Machine-learning estimates for known or invented materials

When rhombohedral BiCr(BO₃)₂ (space group R3̄) is calculated with ML-r2SCAN+U, the vibrational free energy at 1000 K is -141 meV/atom.
We ran ML-HSE06 hybrid DFT on monoclinic Bi₂CdB₄O₁₀ (space group P2₁/c) and found that its birefringence magnitude is 0.062.
We ran ML-r2SCAN+rVV10 on Pnma SrRuO3(100) on P-6m2 LiPd(10-10) and found that its contact potential across the interface is 0.48 eV.
We ran ML-r2SCAN meta-GGA on triclinic BaCa₃Mg₄IrO₁₀ (space group P1) (at 300 K) and found that its c-axis lattice thermal conductivity is 2.96 W/(m·K).
When trigonal DyHoAl₂Ag₂ (space group P3m1) is calculated with ML-r2SCAN meta-GGA, the universal anisotropy index A^U is 0.270.
We ran ML-r2SCAN+U+rVV10 on Mg3CoBr8 (space group R3c) and found that its electron effective mass along the c axis is 29 m_e.
We ran ML-r2SCAN+U on orthorhombic NiFe₁₀O₁₆ (space group C222₁) and found that its Young modulus is 199 GPa.
When triclinic LaNiSe₂(Se₂) (space group P1̄) is calculated with ML-r2SCAN+U, the vibrational free energy at 298 K is -42 meV/atom.
When triclinic C₂₄F₂₆N₄Cr₂O₁₆ (space group P1̄) is calculated with ML-r2SCAN+rVV10, the longitudinal wave velocity is 3.33 km s⁻¹.
When CaSeO3 (space group Pnma) is calculated with ML-HSE06+D3, the magnetization M is 0.000 Bohr magnetons per atom.
When orthorhombic Mg₃Mn₄InCu₈Rh₂ (space group Cmm2) is calculated with ML-r2SCAN meta-GGA, the reflectivity at 450 nm is 53.3 %.
We ran ML-r2SCAN+rVV10 with HSE06 band edges on a substitutional cadmium impurity at the gallium site (Cd_Ga) in tetragonal Ga₂GeTe (space group I4̄2d) (remark: further charges may be stable) and found that its (0/-1) defect level below the bottom of the conduction band is 1.09 eV.